Surrogate-model predictions

With ML-predicted r2SCAN+rVV10, we obtain for Al-terminated Ti₂AlN(0001) with a Ce(001) overlayer (remark: this method has passed no lab check, and failed one on pairs that react) a work of separation of 2.43 J/m². With ML-predicted r2SCAN+rVV10, we obtain for tetragonal PaAs₂(001)/cubic InAs(100) (remark: this method failed a lab check: work of separation) a work of separation of 0.62 J/m². With ML-predicted r2SCAN+rVV10, we obtain for tetragonal MnPt(110)/hexagonal Ti(10-11) a work of separation of 4.79 J/m². Calculations on hexagonal LiO(10-12)/cubic DyNiSb(110) with ML-predicted r2SCAN+rVV10 yield a work of separation of 3.45 J/m². Calculations on Fm-3m La(100) on Fd-3m MgSc2S4(100) with ML-predicted r2SCAN+rVV10 (remark: this method failed a lab check: work of separation) yield a work of separation of 2.09 J/m². Calculations on R-3c LaCuO3(01-12) on Fm-3m NiSi2(110) with ML-predicted r2SCAN+rVV10 yield a work of separation of 4.42 J/m². With ML-predicted r2SCAN+rVV10, we obtain for orthorhombic InGaN₂(100) [wurtzite (11-20)]/cubic LaAlO₃(110) a work of separation of 1.99 J/m². With ML-predicted r2SCAN+rVV10, we obtain for hexagonal NbN(10-12)/hexagonal InGaO₃(10-12) (remark: this method failed a lab check: work of separation) a work of separation of 3.43 J/m². With ML-predicted r2SCAN+rVV10, we obtain for hexagonal Hf₅Ge₃(10-11)/orthorhombic LaScO₃(111) (remark: this method failed a lab check: work of separation) a work of separation of 2.2 J/m². With ML-predicted r2SCAN+rVV10, we obtain for P-4m2 AlInAs2(100) [zincblende (110)] on I-42m Cu2CdGeTe4(001) a work of separation of 0.51 J/m². With ML-predicted r2SCAN+rVV10, we obtain for PbWO₄(101) with an Au(001) overlayer (remark: this method failed a lab check: a work of adhesion's change between two substrates) a work of separation of 0.54 J/m². Calculations on P213 CoSi(110) on Fm-3m KF(100) with ML-predicted r2SCAN+rVV10 (remark: this method failed a lab check: work of separation) yield a work of separation of 0.46 J/m². Calculations on cubic HfB₁₂(111)/hexagonal NiSb(0001) with ML-predicted r2SCAN+rVV10 yield a work of separation of 4.07 J/m². With ML-predicted r2SCAN+rVV10, we obtain for hexagonal Sr(10-11)/hexagonal Co(10-10) a work of separation of 2.51 J/m². With ML-predicted r2SCAN+rVV10, we obtain for cubic Pd(110)/tetragonal Ir₃Si(110) a work of separation of 4.44 J/m². Calculations on In(101) on PtSi(210) (MnP structure) with ML-predicted r2SCAN+rVV10 (remark: this method has passed no lab check, and failed one on pairs that react) yield a work of separation of 1.6 J/m². Calculations on C49-type TiSi₂(001) with a K(110) overlayer with ML-predicted r2SCAN+rVV10 (remark: this method has passed no lab check, and failed one on pairs that react) yield a work of separation of 0.8 J/m². With ML-predicted r2SCAN+rVV10, we obtain for tetragonal Zr₂Si(001)/rhombohedral PtTe(0001) a work of separation of 2.46 J/m². With ML-predicted r2SCAN+rVV10, we obtain for Pt(001) on V-ended SrVO3(001) (cubic perovskite structure) (remark: this method has passed no lab check, and failed one on pairs that react) a work of separation of 1.67 J/m². Calculations on BaO(110) with an Ag(111) overlayer with ML-predicted r2SCAN+rVV10 (remark: this method failed a lab check: a work of adhesion's change between two substrates) yield a work of separation of 0.78 J/m². With ML-predicted r2SCAN+rVV10, we obtain for hexagonal ScB₂(10-11)/rhombohedral B₆As(10-11) (remark: this method failed a lab check: work of separation) a work of separation of 2.33 J/m². With ML-predicted r2SCAN+rVV10, we obtain for orthorhombic Sr₂Nb₂O₇(010)/rhombohedral KSmS₂(10-14) a work of separation of 0.77 J/m². Calculations on hexagonal LaGa₂(10-12)/cubic Ni₃Si(111) with ML-predicted r2SCAN+rVV10 yield a work of separation of 2.58 J/m². Calculations on orthorhombic Sb₂S₃(101)/tetragonal BiOCl(001) with ML-predicted r2SCAN+rVV10 yield a work of separation of 0.18 J/m². Calculations on orthorhombic SrRuO₃(010)/cubic Ir(111) with ML-predicted r2SCAN+rVV10 yield a work of separation of 2.71 J/m². Calculations on Pm-3m SrTl(110) on C2/m Sc2Si2O7(010) with ML-predicted r2SCAN+rVV10 (remark: this method failed a lab check: work of separation) yield a work of separation of 1.06 J/m². With ML-predicted r2SCAN+rVV10, we obtain for P63/mmc Co(10-10) on R-3m CdCl2(0001) (remark: this method failed a lab check: work of separation) a work of separation of 0.51 J/m². With ML-predicted r2SCAN+rVV10, we obtain for TaN(10-10) [P-6m2]/cubic Ar(100) (remark: this method failed a lab check: work of separation) a work of separation of 0.19 J/m². Calculations on tetragonal Cr₅B₃(112)/orthorhombic Bi₂O₂S(110) with ML-predicted r2SCAN+rVV10 (remark: this method failed a lab check: work of separation) yield a work of separation of 2.76 J/m². Calculations on tetragonal Pd₄Se(110)/cubic LaPt₂(110) with ML-predicted r2SCAN+rVV10 yield a work of separation of 3.81 J/m². Calculations on cubic NdMg₂(110)/cubic TbAs(100) with ML-predicted r2SCAN+rVV10 yield a work of separation of 1.74 J/m². Calculations on cubic Bi₄Si₃O₁₂(110)/cubic Bi₁₂SiO₂₀(110) with ML-predicted r2SCAN+rVV10 yield a work of separation of 0.95 J/m².